AgZnCd2InTeS4 (P1), neutral Ag monovacancy (VAg), Ag-rich chemical potentials by ML-r²SCAN+rVV10 -> defect formation energy 1.1 eV